Estimated by a model fitted to DFT

Crystal & Space group & Case & Method & Result \\
\hline
α-Al2O3 & R-3c, no. 167 & (Ge_Al + K_Al) complex & surrogate HSE06 & binding energy of the complex (EF at the VBM, energy released on pairing) -0.19 eV \\
wurtzite GaN & P63mc, no. 186 & (F_N + Ti_Ga) complex & ML-predicted HSE06 & binding energy of the complex (F_N^{+2} + Ti_Ga^{+1} ⇌ (F_N–Ti_Ga)^{+3}, energy released on pairing) -1.1 eV \\
zincite (OZn) & - & (C_O + V_Zn) complex & ML-estimated HSE06 & binding energy of the complex (C_O^{0} + V_Zn^{-2} ⇌ (C_O–V_Zn)^{-2}, energy released on pairing) 0.4 eV \\
ordered Hf0.5Zr0.5O2 & Pc, no. 7 & (Ag_Hf + Y_Hf) complex, an ordered alloy & ML-estimated HSE06 & binding energy of the complex (Ag_Hf^{-1} + Y_Hf^{-1} ⇌ (Ag_Hf–Y_Hf)^{-2}, energy released on pairing) 0.17 eV \\
rutile GeO2 & P42/mnm, no. 136 & (B_Ge + P_Ge) complex & surrogate HSE06 & binding energy of the complex (B_Ge^{0} + P_Ge^{+1} ⇌ (B_Ge–P_Ge)^{+1}, energy released on pairing) 0.42 eV \\
wurtzite AlN & P63mc & Li on Al's site next to interstitial O & surrogate HSE06 & binding energy of the complex (EF at the CBM, energy released on pairing) -1.38 eV \\
3C-SiC & F-43m & La on Si's site next to interstitial H & ML-estimated HSE06 & binding energy of the complex (neutral pair from neutral constituents, energy released on pairing) 3.16 eV \\
2H-MoS2 & - & (P_S + N_i) complex & surrogate HSE06 & binding energy of the complex (P_S^{-1} + N_i^{+1} ⇌ (P_S–N_i)^{0}, energy released on pairing) 1.36 eV \\
bixbyite In2O3 & Ia-3 & Mo on In's site next to Sr on In's site & ML-estimated HSE06 & binding energy of the complex (EF at the CBM, energy released on pairing) 0.66 eV \\
monoclinic O2Zr & - & (As_Zr + W_Zr) complex & ML-predicted HSE06 & binding energy of the complex (Fermi level at the host's own trapped hole's level, energy released on pairing) 0.2 eV \\
tetragonal rutile O2Sn & - & (Fe_i + Li_i) complex & surrogate HSE06 & binding energy of the complex (neutral pair from neutral constituents, energy released on pairing) 0.23 eV \\
diamond cubic Si & - & (Pd_Si + Pt_Si) complex & estimated HSE06 & binding energy of the complex (Pd_Si^{0} + Pt_Si^{+1} ⇌ (Pd_Si–Pt_Si)^{+1}, energy released on pairing) 1.1 eV \\
diamond (C) & - & (Na_C + V_C) complex & ML-predicted HSE06 & binding energy of the complex (neutral pair from neutral constituents, energy released on pairing) 9.16 eV \\
rutile O2Ti & - & (Mn_Ti + V_Ti) complex & surrogate HSE06 & binding energy of the complex (neutral pair from neutral constituents, energy released on pairing) 0.23 eV \\
rhombohedral LaAlO3 & R-3c & Na on Al's site next to Sn on La's site & estimated HSE06 & binding energy of the complex (neutral pair from neutral constituents, energy released on pairing) 4.06 eV \\
N2OSi2 & Cmc21, no. 36 & (Li_Si + P_O) complex & ML-HSE06 & binding energy of the complex (Li_Si^{-3} + P_O^{-1} ⇌ (Li_Si–P_O)^{-4}, energy released on pairing) -1.51 eV \\
monoclinic HfO2 & P21/c & Ti on Hf's site next to interstitial H & ML-predicted HSE06 & binding energy of the complex (Ti_Hf^{0} + H_i^{+1} ⇌ (Ti_Hf–H_i)^{+1}, energy released on pairing) 0.2 eV \\
hafnon (HfO4Si) & - & (Ga_Hf + Ti_Hf) complex & estimated HSE06 & binding energy of the complex (Ga_Hf^{-1} + Ti_Hf^{0} ⇌ (Ga_Hf–Ti_Hf)^{-1}, energy released on pairing) 0.12 eV \\
CuAu-I ordered InGaAs2 & P-4m2 & Hf on Ga's site next to Li on In's site, an ordered alloy & estimated HSE06 & binding energy of the complex (Hf_Ga^{+1} + Li_In^{-2} ⇌ (Hf_Ga–Li_In)^{-1}, energy released on pairing) 0.61 eV \\
beta-Ga2O3 & C2/m, no. 12 & (P_O + W_Ga) complex & estimated HSE06 & binding energy of the complex (P_O^{-1} + W_Ga^{+1} ⇌ (P_O–W_Ga)^{0}, energy released on pairing) 0.88 eV \\
InGaZnO4 & P2/m & La on In's site next to Ta on Zn's site, an ordered alloy & ML-predicted HSE06 & binding energy of the complex (La_In^{0} + Ta_Zn^{+1} ⇌ (La_In–Ta_Zn)^{+1}, energy released on pairing) 0.15 eV \\
β-N4Si3 & - & (O_N + Be_i) complex & estimated HSE06 & binding energy of the complex (EF at the CBM, energy released on pairing) 1.05 eV \\
zircon-type O4SiZr & - & (Mg_Si + V_O) complex & ML-estimated HSE06 & binding energy of the complex (EF at midgap, energy released on pairing) 2.74 eV \\
c-BN & - & (Be_B + Ga_N) complex & ML-HSE06 & binding energy of the complex (EF at the VBM, energy released on pairing) 3.57 eV \\
cubic O3Sc2 & Ia-3, no. 206 & (Sr_Sc + F_i) complex & estimated HSE06 & binding energy of the complex (Sr_Sc^{0} + F_i^{0} ⇌ (Sr_Sc–F_i)^{0}, energy released on pairing) 1.54 eV \\
zinc-blende GaAs & F-43m & S on As's site next to W on Ga's site & ML-estimated HSE06 & binding energy of the complex (neutral pair from neutral constituents, energy released on pairing) 0.89 eV \\
zinc-blende SiGe & F-43m & F on Ge's site next to Ru on Ge's site, an ordered alloy & ML-HSE06 & binding energy of the complex (F_Ge^{-1} + Ru_Ge^{0} ⇌ (F_Ge–Ru_Ge)^{-1}, energy released on pairing) 0.97 eV \\
tetragonal O3SrTi & I4/mcm, no. 140 & (Al_Ti + Ga_Ti) complex & surrogate HSE06 & binding energy of the complex (Al_Ti^{-1} + Ga_Ti^{-1} ⇌ (Al_Ti–Ga_Ti)^{-2}, energy released on pairing) -0.08 eV \\